ML estimates for real and hypothetical materials

ML-DFT-HSE06 predicts that B4VO8Cl (P4/mmm) has an estimated VBM–CBM gap of 3.42 eV.
ML-DFT-HSE06 predicts that LaIrP2 (R-3m) has an estimated VBM–CBM gap of 0.00 eV.